# Values estimated by a neural network for known or invented materials (not first-principles results)

Calculations on a KTaO3/PbGe0.5Hf0.5O3 heterostructure on SrTiO3(001) with an ML model of a dielectric-dependent hybrid + SOC (remark: this method failed a lab check) yield a hole barrier from the first layer into the second of -1.05 eV.
Calculations on a LaScO3/Pb0.5Sr0.5HfO3 heterostructure on SrTiO3(001) with an ML model of a dielectric-dependent hybrid + SOC (remark: this method failed a lab check) yield a hole barrier from the first layer into the second of -0.74 eV.
With an ML model of a dielectric-dependent hybrid + SOC, we obtain for PbHf0.75Ti0.25O3/BaSnO3 on KTa0.75Sb0.25O3(001) (remark: this method failed a lab check) a hole barrier from the first layer into the second of 1.52 eV.
Calculations on a β-Ga0.5Al1.5O3/β-AlGa0.5In0.5O3 heterostructure on β-Al0.75Ga1.25O3(010) with an ML model of a dielectric-dependent hybrid + SOC (remark: this method failed a lab check) yield a hole barrier from the first layer into the second of -0.15 eV.